Estimated by a model fitted to DFT

Within estimated HSE06, a single Cu interstitial immediately neighbouring the Co_i defect in SiGe, ordered as zinc blende (the real alloy is random) is found to have a binding energy, neutral complex from neutral partners of 0.89 eV.
C on O's site next to Cu on Si's site in quartz (SiO2) in P3221 was studied in surrogate HSE06 (remark: shallow levels aren't counted), where its energy of the +1/-1 transition above the valence band top equals 3.44 eV.
Within ML-estimated HSE06, As on the Hf site next to a Li atom occupying a Hf site in baddeleyite-type HfO2 is found to have a binding energy (positive if they attract) (As_Hf(+1) + Li_Hf(0) → As_Hf–Li_Hf(+1)) of 0.77 eV.
Within ML-HSE06, Ti on the Ga sublattice immediately neighbouring the Cl_As substitutional defect in zinc-blende GaAs is found to have a binding energy (positive if they attract) (Cl_As(0) + Ti_Ga(0) → Cl_As–Ti_Ga(0)) of 0.64 eV.
A nearest-neighbor pair of substitutional Mg on the Hf sublattice and Lu on the Zr site in HfZrO4 in Pc (an ordered alloy) was studied in ML-predicted HSE06, where its energy gain upon Lu_Zr(-1) + Mg_Hf(+1) → Lu_Zr–Mg_Hf(0) equals 0.92 eV.
Within ML-HSE06, Be on Si's site next to interstitial Na in 4H-SiC in P63mc (remark: shallow levels aren't counted) is found to have a ε(0/-1) above the valence band maximum of 0.55 eV.
Be on Si's site next to Be on Si's site in β-Si3N4 was studied in ML-HSE06, where its binding energy (positive if they attract) (Be_Si(-2) + Be_Si(-2) → Be_Si–Be_Si(-4)) equals -2.17 eV.
Within ML-estimated HSE06, Zr on Zn's site next to interstitial In in InGaZnO4 in P2/m (an ordered alloy) (remark: shallow levels aren't counted) is found to have a ε(+5/+3) − E_V of 1.91 eV.